Machine-learning estimates, not calculations

Compound, Method, Remark, Work of separation [J/m^2]
trigonal Zr5Te6(11-20) deposited on fcc thorium(100), ML-r²SCAN+rVV10, -, 2
monoclinic hafnium oxide (10-1) deposited on orthorhombic barium metaplumbate (001), ML-r²SCAN+rVV10, -, 2.1
cubic LaPt2(110) deposited on antifluorite potassium telluride (110), ML-r²SCAN+rVV10, this method failed a lab check: work of separation, 0.8
C2/c Ta6S(100) on P21/c Sr2B2O5(101), ML-r²SCAN+rVV10, this method failed a lab check: work of separation, 1.2
C15 NdMg2(110) deposited on tetragonal Mo3B2(100), ML-r²SCAN+rVV10, -, 3.3
tetragonal silver aluminum sulfide (101) deposited on tetragonal lead chlorofluoride (001), ML-r²SCAN+rVV10, -, 0.4
hexagonal tungsten diboride (0001) deposited on cubic YZn(111), ML-r²SCAN+rVV10, -, 3.7
fcc rhodium(111) deposited on orthorhombic palladium monosilicide (101), ML-r²SCAN+rVV10, -, 3.8